Surrogate-model predictions

surrogate r²SCAN+rVV10 run on cubic ScAl3 (110) covered by monoclinic CoGe (110) finished: work of interfacial separation = 3 J m-2
surrogate r²SCAN+rVV10 run on B2 ErMg (110) covered by fcc Co (100) finished: work of interfacial separation = 3.3 J m-2
surrogate r²SCAN+rVV10 run on cubic Ir (111) covered by hexagonal LaGa2 (0001) finished: work of interfacial separation = 4 J m-2
surrogate r²SCAN+rVV10 run on antiperovskite K3AuO (110) covered by cubic TiNiSn (110) finished: work of interfacial separation = 1.5 J m-2